{"formula": "a-Ge0.21As0.69Sb0.05Se0.05", "xc": "ML-hybrid DFT (HSE06)", "remark": "a learned potential made the glass", "predicted band gap Eg excluding band-tail states [eV]": 1.57}
{"formula": "PbCl2-type CaF2", "case": "Li_Ca defect", "xc": "ML-r²SCAN with HSE06 band edges", "remark": "further charges may be stable", "ε(+/0) − Ev [eV]": 1.04}
{"formula": "a-Al0.52Y0.3Hf0.18O1.59", "xc": "ML-r²SCAN with HSE06's shift", "remark": "a learned potential made the glass; this method failed a lab check", "predicted Tauc bandgap Eg [eV]": 5.80}
{"formula": "SrCuS2O8", "sg": "P-1, #2", "xc": "ML-DFT (r2SCAN)", "CBM effective mass [m₀]": 28}
{"formula": "Mg3Au/amorphous ZrO2 stack", "xc": "ML-DFT (r2SCAN)", "remark": "a learned potential made the glass; this method failed a lab check", "effective workfunction Φ_eff [eV]": 3.55}
{"formula": "Cr2KAs2", "sg": "I4/mmm, #139", "xc": "ML-DFT (r2SCAN)", "shear modulus G [GPa]": 21.4}
{"formula": "Mg3Sb2Se6", "sg": "C2/m", "case": "(112) surface", "xc": "ML-DFT (r2SCAN)", "ionization potential [eV]": 5.02}
{"formula": "MgSc2Cd14PPd5", "sg": "P4/mmm, #123", "xc": "ML-DFT (r2SCAN)", "shear modulus G [GPa]": 29.3}